We used a machine-learned model to estimate what the named method would give for every value below; these are not calculations or measurements. Some random noise has been added.

We report the surrogate HSE06 binding energy (positive if they attract) (between neutral defects) for the scandium–silver complex ($\mathrm{Sc_{i}}$–$\mathrm{Ag_{i}}$) in tetragonal SrTiO$_3$ (I4/mcm) as about 0.2 eV.
For a system consisting of an Au_{Al}-F_{As} pair in aluminum arsenide (AlAs), the surrogate HSE06 binding energy (positive if they attract) (between neutral defects) is 2.6 eV.
The value we adopt for the surrogate r2SCAN relaxed adhesion energy (work per area to split the interface, minimized over which surface keeps the impurity) of the Ta(110)/tetragonal zirconia-type HfO2(001) interface with C impurities at 5.2e14 cm⁻² (remark: not checked against measurements) is 1.37 J/m2.
The surrogate HSE06 prediction for the E_bind (> 0 is attractive) for neutral defects of Be replacing Zr complexed with a Zr vacancy defect in ordered Hf0.5Zr0.5O2 (Pc, alloy with ordered site occupancy) is 0.61 eV.
The entry for S occupying one Si site in the interfacial region of Na/Si(001) (remark: an idealized interface) records the surrogate r2SCAN best-site segregation energy as -3.20 eV.
If you need the work of separation after relaxation for an overlayer of In(101) on Al-terminated LiAlO2(101) with 0.89 ML of O at the buried interface (remark: this method failed a lab check: a work of adhesion's change between two substrates), surrogate r2SCAN+rVV10 gives 2.3 J/m2.
The surrogate r2SCAN+rVV10 functional places the relaxed separation work for α-cristobalite-type SiO2(111) coated with Rh(111), with O impurities at 5.7e14 cm⁻² at the boundary (remark: this method failed a lab check: a work of adhesion's change between two substrates) at 0.71 J/m2.
Turning to Sb at a site normally held by Si at the Si(001) face beneath a layer of Rh2Ge (Co2Si type) (remark: an idealized interface), the surrogate r2SCAN interface segregation energy (lowest-energy interface site minus semiconductor bulk site) amounts to -1.09 eV.
The predicted relaxed adhesion energy (work per area to split the interface, minimized over which surface keeps the impurity) for Pb(111)/MgO(110) with 13.4 atoms/nm² of C between film and substrate (remark: not checked against measurements), using surrogate r2SCAN, is 0.8 J/m2.
If surrogate r2SCAN is used for one Hf atom in an interstitial position at the plane of contact between CaSi (CrB type) and SiGe(001) (remark: an idealized interface), the resulting segregation energy per atom (most stable interface position minus a position inside the semiconductor) is -1.0 eV.
